Approximate values from a learned model for known or invented materials

With ML-r2SCAN, we obtain for the cesium gold sulfide Cs4Au6S5 (P31m) (at 300 K) an isotopically pure κ_ph of 0.41 W/m·K.
With ML-r2SCAN, we obtain for LiMnSbO6 (P312) an effective hole mass of 4.0 m₀.